formula & system & method & heat of solution from its element [eV] \\
\hline
Rh & dilute Ge solute & ML-DFT (r2SCAN) & -0.80 \\